Estimated by a model fitted to DFT

With surrogate r²SCAN+rVV10, we obtain for R-3m KTbS2(0001) on I4/mmm Th2N2Te(101) an interface separation energy of 0.92 J/m².